Properties predicted by machine learning:

## Mo5Si3 (101) covered by Al (001)
ML-r2SCAN+rVV10 results
remark: this method failed a lab check
work of separation: 3.32 J m-2

## Au(001) on YPO4(100) (zircon structure)
ML-r2SCAN+rVV10 results
remark: this method failed a lab check
work of separation: 0.65 J m-2